Approximate values from a learned model for known or invented materials

When BaPt4Si4 [I4/m] is calculated with ML-r2SCAN, the interband ε2 (5 eV) is 8.1.